A fitted model's guesses for known or invented materials (not simulated directly).

Calculations on a-SiN:H (67 at.% Si, 16 at.% N and 17 at.% H, 2.176 g/cm3) with ML-r2SCAN with HSE06's shift (remark: a learned potential made the glass; this method failed a lab check) yield a RI at 633 nm of 3.47. Calculations on a-In₁₉.₆W₉.₃Y₅.₅O₆₅.₆ with ML-r2SCAN with HSE06's shift (remark: a learned potential made the glass; this method failed a lab check) yield a RI at 633 nm of 2.050. With ML-r2SCAN with HSE06's shift, we obtain for a-Si₃₁.₆Mg₁.₄Al₁O₆₆ (remark: a learned potential made the glass; this method failed a lab check) a RI at 633 nm of 1.474. With ML-r2SCAN with HSE06's shift, we obtain for amorphous Al70Si22B8 oxide (remark: a learned potential made the glass; this method failed a lab check) a RI at 633 nm of 1.616. With ML-r2SCAN with HSE06's shift, we obtain for amorphous Ga65Zr35 oxide (remark: a learned potential made the glass; this method failed a lab check) a RI at 633 nm of 1.991. Calculations on a-Si₁₈.₆Bi₁₁Pb₈.₃O₆₂ with ML-r2SCAN with HSE06's shift (remark: a learned potential made the glass; this method failed a lab check) yield a RI at 633 nm of 1.952. Calculations on amorphous Ge23B30C22H25 at 2.019 g/cm³ with ML-r2SCAN with HSE06's shift (remark: a learned potential made the glass; this method failed a lab check) yield a RI at 633 nm of 2.78. Calculations on a-AsNH (atomic ratio As:N:H = 72:8:20, 2.162 g/cm3) with ML-r2SCAN with HSE06's shift (remark: a learned potential made the glass; this method failed a lab check) yield a RI at 633 nm of 3.06. Calculations on a-Al₂₂.₈Zr₇.₇Pb₅.₈Ta₂.₃O₆₁.₃ with ML-r2SCAN with HSE06's shift (remark: a learned potential made the glass; this method failed a lab check) yield a RI at 633 nm of 1.945. With ML-r2SCAN with HSE06's shift, we obtain for a-Si₃₀.₁Zr₄.₇Ba₄.₃O₃₅.₄N₂₅.₆ (remark: a learned potential made the glass; this method failed a lab check) a RI at 633 nm of 1.833. Calculations on a-Si₂₉.₃Te₄O₆₆.₇ with ML-r2SCAN with HSE06's shift (remark: a learned potential made the glass; this method failed a lab check) yield a RI at 633 nm of 1.549. Calculations on amorphous Co51Zr49 oxide with ML-r2SCAN with HSE06's shift (remark: a learned potential made the glass; this method failed a lab check) yield a RI at 633 nm of 2.137. With ML-r2SCAN with HSE06's shift, we obtain for a-Hf₂₇.₂Al₄.₂Mg₃.₉O₆₄.₇ (remark: a learned potential made the glass; this method failed a lab check) a RI at 633 nm of 2.023. Calculations on a-Hf₁₇.₆Nb₁₂.₂Mg₂.₂O₆₇.₉ with ML-r2SCAN with HSE06's shift (remark: a learned potential made the glass; this method failed a lab check) yield a RI at 633 nm of 2.126. With ML-r2SCAN with HSE06's shift, we obtain for a-Hf₃₁.₈Si₄.₃O₄₇.₃N₁₆.₆ (remark: a learned potential made the glass; this method failed a lab check) a RI at 633 nm of 2.227. With ML-r2SCAN with HSE06's shift, we obtain for amorphous Si42Zn40Al18 oxide (remark: a learned potential made the glass; this method failed a lab check) a RI at 633 nm of 1.653.